formula & symmetry & case & method & remark & result \\
\hline
tetragonal MgPd12Bi3 & P4/mmm & - & ML-r2SCAN & - & ħω_p 2.50 eV \\
non-crystalline strontium aluminum silicon oxide (Al/(Sr+Al+Si) = 0.35, Si/(Sr+Al+Si) = 0.27) & - & - & ML-HSE06 & a learned potential made the glass & predicted band gap including tail states 5.15 eV \\
orthorhombic Ca3In2As4 & Pnma & - & ML-HSEsol & - & predicted E_gap 1.10 eV \\
amorphous Al68Y22La10 oxynitride with 15% N & - & - & ML-r2SCAN & a learned potential made the glass & low-frequency dielectric constant 13.0 \\
CdGaPS & R3m & Cd migration by the interstitial mechanism, charge: 2, path: the easiest & ML-HSE06 on a learned potential's paths & - & migration barrier 0.38 eV \\
CuMgB4 & P6/mmm & - & ML-r2SCAN & - & ΔE_f -0.07 eV atom⁻¹ \\
triclinic ZnHf2O5 & P-1 & - & ML-r2SCANh & - & static dielectric constant κ 16.6 \\
amorphous Tm0.9Si0.1O1.55 on 4H-SiC & - & - & ML-r2SCAN with hybrid band edges & a learned potential made the glass; this method failed a lab check; 4f levels left out & barrier height for electrons going from 4H-SiC to Tm0.9Si0.1O1.55 0.39 eV \\